Machine-learning estimates, not calculations

formula; space group; case; functional; result
wurtzite AlN; P63mc; nearest-neighbour pair of one Li atom in place of a host Al atom and Al at an interstitial site; ML-estimated HSE06; energy released by the reaction Li_Al(-2) + Al_i(+3) → Li_Al–Al_i(+1) 5.05 eV
zinc-blende AlAs; -; single Mo atom replacing Al in the first coordination shell of Nb substituting for Al; ML-estimated HSE06; complex binding energy, Mo_Al(+1) + Nb_Al(0) → Mo_Al–Nb_Al(+1) 0.36 eV
polar orthorhombic HfO2; Pca21; Ta_Hf-Te_O pair; estimated HSE06; binding energy (positive if they attract) (Fermi level at mid-gap) 0.58 eV
anatase TiO2; I41/amd; one As atom in place of a host O atom as a nearest neighbour of Y substituting for Ti; ML-HSE06; binding energy (positive if they attract) (As_O(+1) + Y_Ti(-1) → As_O–Y_Ti(0)) 0.25 eV
4H-SiC; P63mc; nearest-neighbour pair of the In-on-C substitution and Ge on the Si sublattice; ML-predicted HSE06; energy released by the reaction Ge_Si(0) + In_C(+1) → Ge_Si–In_C(+1) 0.1 eV
beta-Si3N4; -; complex of B at a Si site and C in place of one Si atom; ML-HSE06; binding energy (positive if they attract) (B_Si(0) + C_Si(0) → B_Si–C_Si(0)) 0.92 eV
diamond cubic Si; Fd-3m; palladium at a silicon site paired with a nickel interstitial; ML-estimated HSE06; binding energy (attraction positive) for Pd_Si(+1) + Ni_i(0) → Pd_Si–Ni_i(+1) 0.41 eV
cubic Sc2O3; Ia-3; interstitial H beside Cl on the O site; estimated HSE06; binding energy (positive if they attract) (Cl_O(0) + H_i(-1) → Cl_O–H_i(-1)) 0.29 eV
bixbyite In2O3; Ia-3; Re_In substitution paired with tin on the indium site; ML-estimated HSE06; binding energy of the neutral pair -0.27 eV
monoclinic ZrO2; -; vacancy left by a missing O atom in the first coordination shell of one Co atom in an interstitial position; surrogate HSE06; binding energy associated with v_O(+2) + Co_i(+2) → v_O–Co_i(+4) -0.46 eV
θ-Al2O3; -; nearest-neighbor pair of substitutional Zn on the Al sublattice and substitutional Mo on the Al sublattice; ML-estimated HSE06; neutral-state association energy 3.39 eV
HfZrO4; Pc; nearest-neighbor pair of Si on the Zr site and substitutional Re on the Zr sublattice, an ordered alloy; ML-HSE06; binding energy with the Fermi level at mid-gap 0.44 eV
rhombohedral LaAlO3; -; F-on-O substitution immediately neighbouring the Cl_O substitutional defect; surrogate HSE06; fixed-charge binding energy (q = +2) 0.03 eV
α-quartz SiO2; P3221; one I atom in place of a host O atom paired with the Hf-on-Si substitution at nearest-neighbour distance; ML-HSE06; complex binding energy with E_F at the conduction band's bottom 1.61 eV
zinc-blende InP; F-43m; single Y atom replacing In directly beside one Sn atom in place of a host In atom; estimated HSE06; binding energy for Sn_In(+1) + Y_In(0) → Sn_In–Y_In(+1) 0 eV
cubic GaAs; -; Be at a Ga site next to Br at an As site; surrogate HSE06; reaction energy gain for Be_Ga(-1) + Br_As(+2) → Be_Ga–Br_As(+1) 0.84 eV